A fitted model's guesses for known or invented materials (not calculations)

Within ML-r2SCAN with HSE06 band edges, a Np_Mg center in trigonal MgAl2C2 (space group No. 164) (in the growth that favours it most) (remark: further charges may be stable) is found to have a formation energy in the -1 charge state with the Fermi level at the valence band maximum of 4.39 eV.